# Estimates from a network trained on simulations (not calculations)

ML-r2SCAN+U run on PbLi2P2O7 (P2_1, No. 4) finished: estimated band gap = 5.02 eV
ML-r2SCAN+rVV10 run on RbAgO4H4 (C2/m, No. 12) finished: estimated band gap = 1.76 eV
ML-r2SCAN+rVV10 run on Al4SbI5 (I4) finished: estimated band gap = 1.12 eV
ML-r2SCAN run on Co2MnO6H (P1, No. 1) finished: estimated band gap = 0.08 eV
ML-r2SCAN run on Sr2Nb2O7 (P-31m) finished: estimated band gap = 4.93 eV
ML-r2SCAN run on Nb6CrIr intermetallic (I4/mmm, No. 139) finished: estimated band gap = 0.00 eV
ML-r2SCAN run on barium silver vanadium sulfide (BaAg2VS4) (I222, No. 23) finished: estimated band gap = 0.00 eV
ML-r2SCAN+rVV10 run on HgCu2I3Br (Cm, No. 8) finished: estimated band gap = 0.64 eV
ML-r2SCAN run on K4Pt5Au6Cl12 (P-1) finished: estimated band gap = 1.32 eV
ML-r2SCAN run on ScZr2Zn3 intermetallic (P4/mmm, No. 123) finished: estimated band gap = 0.00 eV
ML-r2SCAN run on strontium zinc cobalt germanide (SrZnCoGe3) (P1, No. 1) finished: estimated band gap = 0.00 eV
ML-PBEsol run on lanthanum beryllium hydride (LaBe2H) (P3m1, No. 156) finished: estimated band gap = 0.00 eV